Approximate values from a learned model for real and hypothetical materials (not first-principles results).

## Na2Ta2Sn5O15 in C2/m
ML-r²SCAN results
transverse sound speed: 3.30 km/s

## cubic Cu₂ZnAl in Fm3̄m, #225
ML-r²SCAN results
transverse sound speed: 2.71 km/s

## tetragonal LuFe₂Ge₂ in I4/mmm, #139
ML-r²SCAN results
transverse sound speed: 2.49 km/s

## Zr10TaNbBi6As2 in Cm
ML-r²SCAN results
transverse sound speed: 2.38 km/s